{"compound": "C6H7N2NaO6", "space_group": "P-1", "method": "ML-r2SCAN+rVV10", "mean electron mass [electron masses]": 9}
{"compound": "monoclinic Cl₃HgIK₂", "space_group": "Cm", "method": "ML-r2SCAN+rVV10", "mean electron mass [electron masses]": 0.6}
{"compound": "monoclinic Cl₃GeLi", "space_group": "P2₁/m", "method": "ML-r2SCAN+rVV10", "mean electron mass [electron masses]": 0.9}
{"compound": "orthorhombic NpO₅Ta", "space_group": "Pna2₁", "method": "ML-DFT-r2SCAN", "mean electron mass [electron masses]": 6}
{"compound": "monoclinic Cl₆InRb₂Y", "space_group": "P2₁/c", "method": "ML-r2SCAN+rVV10", "mean electron mass [electron masses]": 1.4}
{"compound": "orthorhombic Br₁₂PbTl₆V", "space_group": "Cmmm", "method": "ML-r2SCAN+U+rVV10", "mean electron mass [electron masses]": 7}
{"compound": "K6CaHg2P4", "space_group": "C2", "method": "ML-DFT-r2SCAN", "mean electron mass [electron masses]": 0.4}
{"compound": "monoclinic BaFrS₄Ta", "space_group": "P2₁/m", "method": "ML-r2SCAN+rVV10, without spin-orbit coupling, over all directions", "mean electron mass [electron masses]": 1.4}
{"compound": "rhombohedral Cs₂H₁₂LiV₃", "space_group": "R-3m", "method": "ML-r2SCAN+U", "mean electron mass [electron masses]": 2.5}
{"compound": "TlMoF6", "space_group": "C2/c", "method": "ML-r2SCAN+U", "mean electron mass [electron masses]": 12}
{"compound": "cubic AgCl₆InK₂", "space_group": "Fm-3m", "method": "ML-r2SCAN+rVV10", "mean electron mass [electron masses]": 0.3}
{"compound": "Ag2CuRhCl6", "space_group": "P1", "method": "ML-r2SCAN+rVV10", "mean electron mass [electron masses]": 1.6}
{"compound": "rhombohedral AuLaO₂", "space_group": "R-3m", "method": "ML-DFT-r2SCAN", "mean electron mass [electron masses]": 0.7}
{"compound": "cubic MgSe₄Tm₂", "space_group": "Fd-3m", "method": "ML-DFT-r2SCAN", "mean electron mass [electron masses]": 0.4}
{"compound": "triclinic AgAlNa₅P₃", "space_group": "P1", "method": "ML-r2SCAN+rVV10", "mean electron mass [electron masses]": 0.4}
{"compound": "trigonal O₂RaZn", "space_group": "P3₁21", "method": "ML-DFT-r2SCAN", "mean electron mass [electron masses]": 0.3}